These calculated values have been blurred a little, so none is exact

With approximate HSE06 hybrid DFT, we obtain for a vacancy on the oxygen sublattice in zircon-type ZrSiO₄ a (+2/0) CTL below the CBM of 2.96 eV.

Calculations on a defect pair of silicon incorporated on the hafnium sublattice and tantalum incorporated on the hafnium sublattice in ferroelectric orthorhombic hafnium(IV) oxide with approximate HSE06 hybrid DFT yield a (+1/-1) CTL above the VBM of 4.56 eV.

With approximate r2SCAN meta-GGA, we obtain for interstitial oxygen diffusion in zinc blende gallium monoarsenide (neutral charge state) a migration energy (E_m) for three-dimensional transport of 1.55 eV.

With approximate HSE06 hybrid DFT, we obtain for a defect pair of carbon incorporated on the gallium sublattice and fluorine incorporated on the nitrogen sublattice in wurtzite gallium mononitride a (+2/0) CTL below the CBM of 0.67 eV.